Properties predicted by machine learning for real and hypothetical materials (not simulated directly).

crystal & space group & functional & electrical resistivity at 300 K [micro-ohm cm] \\
\hline
ScAl$_{4}$Ga$_{8}$ & P2$_{1}$/m & ML-DFT (r2SCAN) & 22.2 \\
Ba8Sc9Zn4Pd3 & P2221 & ML-DFT (r2SCAN) & 190 \\
Ta$_{2}$NbRuPt$_{2}$ & Pmma & ML-DFT (r2SCAN) & 43.2 \\
Ti$_{4}$FeO & Pnc2 & ML-DFT (r2SCAN) & 148 \\
HoZrPt6 & Pccm & ML-DFT (r2SCAN) & 14.5 \\
CrIr$_{3}$ & Pm$\bar{3}$m & ML-DFT (PBEsol) & 8.5 \\
Lu$_{3}$YLa$_{2}$ & Immm & ML-DFT (r2SCAN) & 75 \\
MgZrRh$_{2}$ & Fm$\bar{3}$m & ML-DFT (r2SCAN) & 8.3 \\
TbPdGe & Pnma & ML-DFT (r2SCAN) & 48 \\
Fe7Ge & I4/mmm & ML-DFT (r2SCAN) & 25.7 \\
NbCaNi$_{2}$Ge$_{2}$ & Pmn2$_{1}$ & ML-DFT (r2SCAN) & 69 \\
NiAu$_{4}$Zn$_{2}$ & I4/mmm & ML-PBEsol + spin-orbit coupling & 10.6 \\
Nb$_{7}$Al$_{12}$W$_{9}$N$_{32}$ & P6$_{3}$mc & ML-DFT (r2SCAN) & 58 \\
Zr$_{2}$Ta$_{4}$S & P4/nmm & ML-DFT (r2SCAN) & 53 \\
Ru$_{5}$Ge$_{3}$ & Pmn2$_{1}$ & ML-DFT (r2SCAN) & 113 \\
BaRh$_{5}$P$_{3}$ & P4/nmm & ML-DFT (r2SCAN) & 44.9 \\